Estimated by a model fitted to DFT

C2/m CoGe(100) on Cmcm HfSi2(010) by estimated r²SCAN+rVV10 => ideal work of separation (W_sep) 3.81 J/m^2
Pnma nickel germanide (101)/P63/mmc CaIn2P2 (0001) junction by estimated r²SCAN+rVV10 (remark: this method failed a lab check: work of separation) => ideal work of separation (W_sep) 2.19 J/m^2
I4/mmm indium (110)/P41212 Ti5Si4 (100) junction by estimated r²SCAN+rVV10 => ideal work of separation (W_sep) 2.2 J/m^2
I4/mmm zirconium dihydride (101)/I-42d CaGeN2 (001) junction by estimated r²SCAN+rVV10 (remark: this method failed a lab check: work of separation) => ideal work of separation (W_sep) 2.1 J/m^2
Pm-3m LaCd(111) on Fddd TiSi2(111) by estimated r²SCAN+rVV10 => ideal work of separation (W_sep) 2.53 J/m^2
Ca(111) on Y2Si2O7(110) (thortveitite structure) by estimated r²SCAN+rVV10 (remark: this method failed a lab check: a work of adhesion's change between two substrates) => separation work 1.16 J/m^2
Pm-3m YPt3 (100)/I-42d cadmium germanium arsenide (100) junction by estimated r²SCAN+rVV10 (remark: this method failed a lab check: work of separation) => ideal work of separation (W_sep) 2.83 J/m^2
Pm-3m Cu3Au(111) on P213 CoSi(110) by estimated r²SCAN+rVV10 => ideal work of separation (W_sep) 2.79 J/m^2
I4/mcm Mo5Si3(100) on Fm-3m GdSb(100) by estimated r²SCAN+rVV10 => ideal work of separation (W_sep) 2.79 J/m^2
Pm-3m HoMg (100)/I4/mmm molybdenum disilicide (110) junction by estimated r²SCAN+rVV10 => ideal work of separation (W_sep) 3.05 J/m^2
P63/mmc vanadium aluminum carbide (0001)/P63/mmc magnesium (10-11) junction by estimated r²SCAN+rVV10 => ideal work of separation (W_sep) 2.95 J/m^2
P63/mmc tungsten diselenide (0001)/R3m indium monoselenide (0001) junction by estimated r²SCAN+rVV10 => ideal work of separation (W_sep) 0.26 J/m^2
P63/mmc RhTe(10-10) on Cmcm Fe3Al2Si4(010) by estimated r²SCAN+rVV10 => ideal work of separation (W_sep) 2.51 J/m^2
R-3m bismuth (0001)/Fm-3m potassium oxide (111) junction by estimated r²SCAN+rVV10 (remark: this method failed a lab check: work of separation) => ideal work of separation (W_sep) 0.42 J/m^2
CuAu(101) on MoO3(100) (molybdite structure) by estimated r²SCAN+rVV10 (remark: this method failed a lab check: a work of adhesion's change between two substrates) => separation work 0.71 J/m^2
Pm-3m Ca3PN (110)/P42/mnm cobalt(II) fluoride (100) junction by estimated r²SCAN+rVV10 => ideal work of separation (W_sep) 1.08 J/m^2
Fm-3m titanium carbide (100)/Cmcm hafnium disilicide (010) junction by estimated r²SCAN+rVV10 => ideal work of separation (W_sep) 2.57 J/m^2
Fm-3m cobalt (110)/R-3m KErS2 (10-14) junction by estimated r²SCAN+rVV10 (remark: this method failed a lab check: work of separation) => ideal work of separation (W_sep) 1.33 J/m^2
Im-3m sodium (110)/Pnma lead chloride (001) junction by estimated r²SCAN+rVV10 (remark: this method failed a lab check: work of separation) => ideal work of separation (W_sep) 0.56 J/m^2
P6422 tantalum disilicide (0001)/P63/mmc manganese telluride (10-12) junction by estimated r²SCAN+rVV10 (remark: this method failed a lab check: work of separation) => ideal work of separation (W_sep) 1.59 J/m^2
Pm-3m ZrRh3 (110)/Pnma platinum silicide (100) junction by estimated r²SCAN+rVV10 => ideal work of separation (W_sep) 4.55 J/m^2
Fd-3m zinc aluminate (110)/Fm-3m potassium bromide (110) junction by estimated r²SCAN+rVV10 => ideal work of separation (W_sep) 0.58 J/m^2
Cmcm yttrium monosilicide (111)/P4/nmm HfSiS (001) junction by estimated r²SCAN+rVV10 => ideal work of separation (W_sep) 0.99 J/m^2
Pnma lithium phosphate (110)/Pbcm CaNb2O4 (010) junction by estimated r²SCAN+rVV10 => ideal work of separation (W_sep) 1.51 J/m^2
I4/mmm titanium hydride (112)/Fm-3m zirconium nitride (100) junction by estimated r²SCAN+rVV10 => ideal work of separation (W_sep) 1.84 J/m^2
Fm-3m ytterbium (100)/P63/mmc hafnium (0001) junction by estimated r²SCAN+rVV10 => ideal work of separation (W_sep) 2.21 J/m^2
F-43m InP(100) on Fd-3m CoCr2O4(100) by estimated r²SCAN+rVV10 => ideal work of separation (W_sep) 2.35 J/m^2
iridium (111)–calcium tungstate (112) interface by estimated r²SCAN+rVV10 (remark: this method failed a lab check: a work of adhesion's change between two substrates) => separation work 0.81 J/m^2
Im-3m tungsten (110)/Pnma titanium monoboride (101) junction by estimated r²SCAN+rVV10 => ideal work of separation (W_sep) 4.9 J/m^2
C2/m gallium oxide (100)/Pnnm osmium diphosphide (101) junction by estimated r²SCAN+rVV10 => ideal work of separation (W_sep) 0.7 J/m^2
Fm-3m vanadium dihydride (111)/Fm-3m rubidium iodide (100) junction by estimated r²SCAN+rVV10 (remark: this method failed a lab check: work of separation) => ideal work of separation (W_sep) 0.24 J/m^2
P4/mmm platinum manganese (001)/P-43m copper tantalum sulfide (100) junction by estimated r²SCAN+rVV10 (remark: this method failed a lab check: work of separation) => ideal work of separation (W_sep) 1.66 J/m^2